NaBaMgAlSe4 (space group P4/nbm)
functional: ML-r2SCAN+rVV10
G-modulus: 19 GPa

ThRu2Ge2 (thorium ruthenium germanide) (space group I4/mmm)
functional: ML-DFT (r2SCAN)
compression modulus: 159 GPa

Cs2Hf3O6(O2) (space group P-1)
functional: ML-hybrid DFT (HSE06)
ε_∞: 3.1

Sr2CuNi2V3O12 (space group C2/c), (001) surface
functional: ML-r2SCAN+U
ionization energy: 4.7 eV

Mg2Zn6PbS9 (space group P321), (10-11) surface
functional: ML-DFT (r2SCAN)
ionization energy: 5.9 eV

Cu4MnSe4 (space group I-42m)
functional: ML-DFT (r2SCAN)
ΔE_f: -0.3 eV atom⁻¹

YInO3/AgSbO3 on SrTiO3(001)
functional: an ML model of a dielectric-dependent hybrid + SOC
remark: this method failed a lab check
valence-band offset (YInO3 minus AgSbO3): -0.5 eV

Ni(111) on NiGe(011) (MnP structure)
functional: ML-r2SCAN+rVV10
remark: this method failed a lab check
W_sep: 3.0 J/m²

V8H12Br2O4 (space group P21/c), O vacancy
functional: ML-DD-RSH-CAM
remark: further charges may be stable
acceptor ionization energy (−/0): 2.6 eV

amorphous Hf50Ca28Sc22 oxynitride with 18% N
functional: ML-r2SCAN with HSE06's shift
remark: a learned potential made the glass; this method failed a lab check
estimated Tauc-plot optical bandgap: 4.0 eV

Cd2Sc3N5 (cadmium scandium nitride) (space group C2/m), (4 0 -1) surface plane
functional: ML-DFT (r2SCAN)
surface energy σ: 0.9 J/m²

Fm-3m Ag(111) contact on P4_2/mnm GeO2(101), coincidence cell 2
functional: ML-r2SCAN+rVV10 with HSE06 band edges
remark: this method failed a lab check
electron barrier height: 0.4 eV

P6_3/mmc Ti2AlC(0001) grown on Fm-3m NaCl(100)
functional: ML-r2SCAN+rVV10
remark: this method failed a lab check
W_sep: 0.6 J/m²

amorphous La45Ti27W15Nb13 oxide
functional: ML-r2SCAN with HSE06's shift
remark: a learned potential made the glass; this method failed a lab check
estimated Tauc-plot optical bandgap: 4.4 eV

LaScO3/NaTaO3 heterojunction, coherently strained to (001)-oriented La0.5Bi0.5ScO3
functional: an ML model of a dielectric-dependent hybrid + SOC
remark: this method failed a lab check
conduction-band offset (NaTaO3 minus LaScO3): -2.2 eV

2L-GeBi2Se4
functional: ML-r2SCAN+rVV10
remark: this method failed a lab check
work of separation W_sep: 0.30 J/m²